Ca3Pd2 (R-3) by ML-DFT-r2SCAN -> modulus of elasticity in tension 50 GPa
Ba6Au2In (R-3m) by ML-DFT-r2SCAN -> modulus of elasticity in tension 17.9 GPa
Zr$_7$Ti$_{13}$Bi$_{10}$ (#129) by ML-r²SCAN+D4 -> modulus of elasticity in tension 100 GPa
Sr$_3$AgPd$_2$ (#65) by ML-DFT-r2SCAN -> modulus of elasticity in tension 50 GPa